Surrogate-model predictions

compound; theory; ideal work of separation [J m-2]
BaTiF₆ (101̄0)/K₃OI (100) junction; ML-predicted r2SCAN+rVV10; 0.88
F-43m ZnSe(100) on I4/mcm AgAuF4(100); ML-predicted r2SCAN+rVV10; 0.6